Learned estimates of DFT results for real and hypothetical materials.

ML-r2SCAN meta-GGA run on AlF₃ (R-3c), T = 300 K finished: median mean free path of heat-carrying phonons = 15 nm